It is well established that the ML-estimated lattice constant of tetragonal Ba1 In4 Pt2 (space group P4_2/mnm) is 7.1 ångströms.